Compound	Space group	System	Method	Remark	Result
Y$_2$AlN$_3$ (100) surface	No. 15	-	ML-DFT-r2SCAN	-	ionization potential (IP) 3.31 eV
Li$_2$GeN$_2$	No. 122	-	ML-DFT-r2SCAN	-	bulk modulus 109 GPa
Nb$_{12}$N$_{13}$	No. 119	-	ML-DFT-r2SCAN	-	bare plasma frequency ω$_{pl}$ 3.38 eV
Al	No. 225	nickel dissolved at low concentration	ML-DFT-r2SCAN	-	enthalpy of dissolution of the solute from its elemental form -0.92 eV
Rh$_3$ZrCo$_4$	No. 123	-	ML-DFT-r2SCAN	-	bare plasma frequency ω$_{pl}$ 4.04 eV
P-6m2 LiPd(10-10) on F-43m ZnS(110)	-	-	ML-r²SCAN+rVV10	this method failed a lab check	interfacial work of separation 1.40 J/m^2
IrZn on amorphous SiO$_2$	-	-	ML-DFT-r2SCAN	a learned potential made the glass	work of separation W$_{sep}$ without relaxation 0.43 J/m^2
La$_3$Fe$_2$O$_4$F$_7$	No. 1	-	ML-DFT-r2SCAN	-	formation energy per atom -3.43 eV atom⁻¹